## Sm2O4 in C2/m
ML-DFT (r2SCAN) results
remark: without LO-TO splitting
highest phonon wavenumber at q = 0 (without LO–TO splitting): 894 cm-1